Surrogate-model predictions

compound, symmetry, system, functional, remark, result
monoclinic HfO2, -, Li–O complex (Li_{i}–O_{Hf}), surrogate HSE, shallow levels aren't counted, (−2/−3) triple acceptor level below the conduction band 1.53 eV
fluorite CaF2, -, C–Hf complex (C_{i}–Hf_{Ca}), ML-estimated HSE, shallow levels aren't counted, (−1/−2) double acceptor level below the conduction band 0.24 eV
monoclinic ZrO2, #14, Ti–Re complex (Ti_{Zr}–Re_{Zr}), ML-HSE, shallow levels aren't counted, (+1/0) donor level below the conduction band 1.68 eV
zinc-blende ZnSe, F-43m, Ta on Zn's site next to W on Zn's site, surrogate HSE, shallow levels aren't counted, (+1/0) donor level below the conduction band 0.46 eV
zinc-blende AlAs, F-43m, Al on As's site next to interstitial N, ML-predicted HSE, shallow levels aren't counted, (0/−1) acceptor level below the conduction band 1.02 eV
hafnium zirconium oxide HfZrO4, #7, "Hf–H complex (Hf_{i}–H_{i}), ordered arrangement of the alloy atoms", surrogate HSE, shallow levels aren't counted, (+1/0) donor level below the conduction band 0.98 eV
gallium antimonide GaSb, -, Mg–Cl complex (Mg_{Ga}–Cl_{Sb}), ML-estimated HSE, shallow levels aren't counted, (+1/0) donor level below the conduction band 0.19 eV
4H-SiC, -, vanadium incorporated on the C sublattice paired with B incorporated on the Si sublattice, estimated HSE, shallow levels aren't counted, (+2/+1) double donor level below the conduction band 3.03 eV
anatase TiO2, I41/amd, F on O's site next to Zn on Ti's site, surrogate HSE, shallow levels aren't counted, (+1/−1) transition level below the conduction band 2.58 eV
sinoite (Si2N2O), -, vanadium interstitial paired with In incorporated on the Si sublattice, ML-HSE, shallow levels aren't counted, (0/−1) acceptor level below the conduction band 1.6 eV
rutile SnO2, P42/mnm, Be on Sn's site next to I on O's site, ML-estimated HSE, shallow levels aren't counted, (+3/+1) transition level below the conduction band 2.21 eV
α-quartz GeO2, P3121, F on O's site next to Zn on Ge's site, estimated HSE, shallow levels aren't counted, (0/−1) acceptor level below the conduction band 3.75 eV
Si, -, K–In complex (K_{Si}–In_{Si}), estimated HSE, shallow levels aren't counted, (−1/−2) double acceptor level below the conduction band 0.04 eV
aluminum nitride AlN, -, O–Mo complex (O_{N}–Mo_{Al}), ML-predicted HSE, shallow levels aren't counted, (+4/+3) transition level below the conduction band 5.39 eV
zinc telluride ZnTe, -, H–Nb complex (H_{i}–Nb_{Zn}), estimated HSE, shallow levels aren't counted, (+2/0) transition level below the conduction band 1.54 eV
monoclinic Ga2O3, -, K–Sr complex (K_{i}–Sr_{Ga}), ML-predicted HSE, shallow levels aren't counted, (+1/0) donor level below the conduction band 3.56 eV
2H-MoS2, #194, Cl–Ag complex (Cl_{i}–Ag_{Mo}), ML-estimated HSE, shallow levels aren't counted, (0/−1) acceptor level below the conduction band 0.9 eV
zircon-type HfSiO4, -, S–Mg complex (S_{O}–Mg_{Hf}), estimated HSE, shallow levels aren't counted, (+2/0) transition level below the conduction band 5.53 eV
gallium nitride GaN, -, H–Ag complex (H_{i}–Ag_{Ga}), ML-predicted HSE, shallow levels aren't counted, (+1/0) donor level below the conduction band 2.92 eV
α-Al2O3, -, Zr–Sn complex (Zr_{Al}–Sn_{Al}), surrogate HSE, shallow levels aren't counted, (−1/−2) double acceptor level below the conduction band 0.65 eV
bixbyite In2O3, -, Cr–Ta complex (Cr_{i}–Ta_{In}), ML-predicted HSE, shallow levels aren't counted, (+5/+4) transition level below the conduction band 1.72 eV
diamond-cubic Ge, Fd-3m, "N on Ge's site next to interstitial vanadium (V, which isn't a vacancy)", ML-HSE, shallow levels aren't counted, (+1/0) donor level below the conduction band 0.5 eV
indium gallium zinc oxide InGaZnO4, #10, "Na–Ag complex (Na_{Zn}–Ag_{In}), ordered arrangement of the alloy atoms", estimated HSE, shallow levels aren't counted, (0/−1) acceptor level below the conduction band 2.27 eV
zinc oxide ZnO, -, Sr–P complex (Sr_{Zn}–P_{O}), surrogate HSE, shallow levels aren't counted, (+5/+3) transition level below the conduction band 2.15 eV